Machine-learning estimates, not calculations

ML-predicted HSE06 gives a Mn_i interstitial beside an Al_Si substitution in 4H-SiC (remark: shallow levels aren't counted) a depth of the 0/-1 level below the CBM of 0.51 eV.
ML-predicted HSE06 predicts that Y on Hf's site next to interstitial Na in monoclinic HfO2 (remark: shallow levels aren't counted) has a depth of the +1/0 level below the CBM of 5.4 eV.
ML-predicted HSE06 predicts that the -1 state of Ta substituting Ga and migrating via a Ga vacancy in wurtzite GaN has a diffusion barrier of 2.65 eV.
estimated HSE06 gives a complex of gallium at an aluminum site and a carbon atom at an interstitial site in sapphire (Al2O3) (remark: shallow levels aren't counted) a ε(+1/0) referenced to the valence band edge of 3.9 eV.
ML-estimated HSE06 gives interstitial La atoms with charge +3 in ZrO2 (P42/nmc) (tetragonal) a hopping barrier for long-range diffusion of 2.5 eV.